Estimated by a model fitted to DFT

polar orthorhombic hafnium(IV) oxide [Pca2$_1$], Ti–Lu defect pair (Ti$_{Hf}$–Lu$_{Hf}$) | ML-DFT-HSE06 | pairing energy for Lu$_{Hf}$[-1] + Ti$_{Hf}$[-2] ⇌ (Lu$_{Hf}$-Ti$_{Hf}$)[-3] (isolated defects minus complex) -0.26 eV